Machine-learning estimates, not calculations

## wurtzite AlN, nearest-neighbor pair of a Cr_i interstitial and Sc substituting for Al
ML-HSE06 results
defect-pair binding energy for Sc_Al(0) + Cr_i(0) → Sc_Al–Cr_i(0): 0.58 eV

## monoclinic ZrO2 (space group P21/c), Cl on the O site next to a Cr interstitial
surrogate HSE06 results
binding energy evaluated at the host's own trapped hole's level: -1.19 eV

## diamond, Ti on C's site next to interstitial Cu
ML-HSE06 results
stabilization energy of the pair in Ti_C(0) + Cu_i(-1) → Ti_C–Cu_i(-1): 1.67 eV

## monoclinic HfO2 (space group P21/c), first-neighbour pair formed by a single Hf vacancy and one Na atom in place of a host Hf atom
ML-estimated HSE06 results
remark: shallow levels aren't counted
-5/-7 level relative to the VBM: 2.91 eV